Machine-learning estimates, not calculations

[ML-r2SCAN+rVV10] Pm-3m LaCd(110) on a Pbam Bi2Al4O9(010) substrate (remark: this method failed a lab check: work of separation): W_sep = 2.05 J m⁻²
[ML-r2SCAN+rVV10] Im-3m Li(110) on an I4/mcm Ta2Ni(101) substrate: W_sep = 2.22 J m⁻²
[ML-r2SCAN+rVV10] P6/mmm YSi2(10-10) on a Fm-3m CaF2(111) substrate (remark: this method failed a lab check: work of separation): W_sep = 0.34 J m⁻²
[ML-r2SCAN+rVV10] P42/n Hf3Ge(100) on an I41/a BaWO4(001) substrate (remark: this method failed a lab check: work of separation): W_sep = 1.63 J m⁻²
[ML-r2SCAN+rVV10] Al3Sc(111) on SnO2-ended BaSnO3(001) (cubic perovskite structure) (remark: this method failed a lab check: a work of adhesion's change between two substrates): W_sep = 2.19 J m⁻²
[ML-r2SCAN+rVV10] I41/amd WB(112) on a P63/mmc C(0001) substrate: W_sep = 0.47 J m⁻²
[ML-r2SCAN+rVV10] P21/m HfSe3(001) on a Fm-3m Na2S(110) substrate: W_sep = 0.34 J m⁻²
[ML-r2SCAN+rVV10] Pm-3m Cu3Au(100) on a P63/mmc Sr(0001) substrate: W_sep = 2.21 J m⁻²
[ML-r2SCAN+rVV10] I4/mcm Pt3Ge(101) on a P63/mmc Zr2InN(0001) substrate: W_sep = 5.2 J m⁻²
[ML-r2SCAN+rVV10] Fm-3m YB12(100) on a Pm-3m Cu3Au(100) substrate: W_sep = 3.51 J m⁻²
[ML-r2SCAN+rVV10] Im-3m W(100) on a P63/mmc Ru2B3(10-10) substrate: W_sep = 5.76 J m⁻²
[ML-r2SCAN+rVV10] Fm-3m Pt(111) on a Fm-3m Pd(100) substrate: W_sep = 3.67 J m⁻²
[ML-r2SCAN+rVV10] P-6m2 WC(10-11) on I4/mmm Pt2Si(100): W_sep = 3.89 J m⁻²
[ML-r2SCAN+rVV10] P63mc AlN(10-10) on Pnma Sr2Sn(001): W_sep = 1.34 J m⁻²
[ML-r2SCAN+rVV10] Pm-3n V3Si(110) on Fddd Sc2Se3(001) (remark: this method failed a lab check: work of separation): W_sep = 2.34 J m⁻²
[ML-r2SCAN+rVV10] I4/m Ti4O5(101) on Fm-3m CaF2(111) (remark: this method failed a lab check: work of separation): W_sep = 1.33 J m⁻²